Compound, Space group, Functional, Surface energy [J/m²]
(100)-oriented PuPaCs2S4 surface, #10, ML-r2SCAN+rVV10, 0.45